{"compound": "La4GeTe3", "space_group": "I4/mmm", "method": "ML-r²SCAN+rVV10", "spectral reflectance R(λ) at 450 nm [%]": 27}
{"compound": "tetragonal TaO2(100)/orthorhombic CoB(001) stack, lattice match 4", "method": "ML-r²SCAN+rVV10", "work function difference (TaO2 minus CoB) [eV]": -0.5}